# Predictions of a model fitted to DFT for possibly hypothetical materials (not calculations)

Gd5RhSb2 in Pnma, orthorhombic
functional: ML-r2SCAN+rVV10
estimated electronic band gap: 0.00 eV